Estimated by a model fitted to DFT

At the surrogate HSE06 level, interstitial Li next to interstitial vanadium (V, which isn't a vacancy) in wurtzite GaN (space group P63mc) shows a binding energy (positive if they attract) (Li_i(+1) + vanadium_i(0) + e⁻ → Li_i–vanadium_i(0)) of 0.51 eV.

According to estimated HSE06, a complex of As in place of one Hf atom and a W atom occupying a Hf site in monoclinic HfO2 (space group P21/c) has a charge-neutral pair binding energy of 0.96 eV.

At the surrogate HSE06 hybrid DFT level, the vanadium interstitial paired with the potassium interstitial in alpha-quartz SiO2 shows an Eb (positive = bound) for (K_i–vanadium_i)^+ formed from K_i^+ + vanadium_i^0 of 0.51 eV.

At the surrogate HSE06 level, a nearest-neighbor pair of a N interstitial and a C interstitial in θ-Al2O3 shows a binding energy of the pair in charge state +2 of 1.31 eV.

According to ML-HSE06, a complex of an interstitial C atom and the Cu_i defect at nearest-neighbour separation in β-Ga2O3 (space group C2/m) has a binding energy (attraction positive) for C_i(+2) + Cu_i(+2) → C_i–Cu_i(+4) of -1.12 eV.